Estimates, from a fitted model

# ML-estimated formation energy [eV/atom]; ML-estimated average atomic volume [Å³]
LiBrF4 = -1.7 14.21
Nb3Fe2Ag9O15 = -1.4 13.53
Y2Co8Si7 = -0.63 13.38
TbPS = -1.8 19.81
KNF4 = -1.5 15.83
Nd2CoTeO6 [P21/c] = -2.5 13.37
Ru4C60 = 0.14 8.92
AgAuBr4 = -0.31 28.5
Tl5BO4 = -1.1 21.1
Zr4WS2O15 = -2.8 13.11
RbPb2Cl5 = -1.5 28.5
Sb3Pt2 = -0.46 21.8
CrAu13 = 0.02 16.81
RbH2IO3 [P21/c] = -1.0 15.89
Sn2Bi2O7 [Fd-3m] = -1.7 13.33
Ca2NdCdSbAs2 = -1.1 26.7
AlFePt2 = -0.69 14.17
Zn2Sb = -0.04 22.0
Pd3Pt = -0.03 14.79
Pd2LiAl = -0.78 13.39
Sr2Y4Nb2S13 = -2.0 21.8
Rb2NaNdCl6 = -2.4 30.8
RhPb7 = -0.08 27.6
NH4Al(MoO4)2 = -1.7 11.38
Ni0.95Pd0.05Pb = -0.06 18.57
Te2Co2O = -0.52 17.64
H0.5P0.2As0.8O2 = -1.5 13.10
K6As4O9 = -1.8 18.68
Ti2Li = 0.05 18.03
AlC5 = 0.18 9.09
InPt2 = -0.49 16.68
Li2HgSeBr2 = -1.1 24.9